| formula | symmetry | system | functional | remark | ionization energy [eV] |
|---|---|---|---|---|---|
| manganese sulfide | Imm2, no. 44 | (100)-oriented surface, from the bulk band edges | ML-DFT-r2SCAN | - | 6.0 |
| In4GeP2Te | I-42m, no. 121 | (001)-oriented surface, from the bulk band edges | ML-DFT-HSE06 | - | 4.9 |
| GdTa3O6 | P6_322, no. 182 | (11-20)-oriented surface, from the bulk band edges | ML-DFT-r2SCAN | - | 4.1 |
| rubidium tetrathiomolybdate | Pnma, no. 62 | (001)-oriented surface, from the bulk band edges | ML-DFT-HSE06 | - | 5.5 |
| Sr2LaInSe4 | P2/m | (001) surface, from the bulk band edges | ML-r2SCAN+rVV10 | - | 3.2 |
| Si4CS6 | P1 | (11-3) surface, from the bulk band edges | ML-DFT-HSE06 | - | 7.0 |
| BaSrZrS4 | I4mm, no. 107 | (103)-oriented surface, from the bulk band edges | ML-DFT-HSE06 | - | 5.9 |
| SrPbTeO6 | P312, no. 149 | (2-1-12)-oriented surface, from the bulk band edges | ML-DFT-r2SCAN | - | 7.5 |
| Sb2(SeO3)2(SeO4) | C2/c, no. 15 | (110)-oriented surface, from the bulk band edges | ML-DFT-HSE06 | - | 7.7 |
| GdAs3O9 | C2/m, no. 12 | (131)-oriented surface, from the bulk band edges | ML-DFT-HSE06 | - | 9.0 |
| CuZn2InS4 | I-42m, no. 121 | (102)-oriented surface, from the bulk band edges | ML-r2SCAN+rVV10 | - | 5.5 |
| RbInGeCl6 | P2_1, no. 4 | (101)-oriented surface, from the bulk band edges | ML-DFT-HSE06 | - | 7.2 |
| Mg2HgCdS4 | I-42m, no. 121 | (114)-oriented surface, from the bulk band edges | ML-DFT-r2SCAN | - | 6.4 |
| Tm(SeO3)F | Pnma, no. 62 | (001)-oriented surface, from the bulk band edges | ML-DFT-r2SCAN | 4f levels left out | 7.2 |
| SrCd2P2 | P-3m1, no. 164 | (10-10)-oriented surface, from the bulk band edges | ML-DFT-HSE06 | - | 3.4 |
| Cs2HBO2 | Cmc2_1, no. 36 | (010)-oriented surface, from the bulk band edges | ML-DFT-r2SCAN | - | 3.4 |
| C6H8ClNO3 | P2_1/c, no. 14 | (100)-oriented surface, from the bulk band edges | ML-DFT-r2SCAN | - | 6.0 |
| Gd6Al2SiS14 | P3, no. 143 | (10-11)-oriented surface, from the bulk band edges | ML-DFT-HSE06 | - | 6.6 |
| FeZrF7 | Cc, no. 9 | (33-1)-oriented surface, from the bulk band edges | ML-r2SCAN+U | - | 10.8 |
| Sr2InNbO6 | Fm-3m, no. 225 | (111)-oriented surface, from the bulk band edges | ML-DFT-HSE06 | - | 5.2 |
| YAl(GaO3)2 | R-3, no. 148 | (01-12)-oriented surface, from the bulk band edges | ML-DFT-HSE06 | - | 7.4 |
| BaSc2Se4 | Pnma, no. 62 | (100)-oriented surface, from the bulk band edges | ML-r2SCAN+rVV10 | - | 4.3 |
| Sc3Cu3Sb4 | I-43d, no. 220 | (110)-oriented surface, from the bulk band edges | ML-DFT-HSE06 | - | 4.9 |
| scandium thiophosphate | P-1, no. 2 | (011)-oriented surface, from the bulk band edges | ML-DFT-HSE06 | - | 7.1 |